Surrogate-model predictions

Compound, Space group, System, Method, Remark, (+5/+4) charge transition level above the VBM [eV]
monoclinic HfO2, P21/c, "interstitial Ni next to interstitial vanadium (V, which isn't a vacancy)", estimated HSE06 hybrid DFT, shallow levels aren't counted, 1.73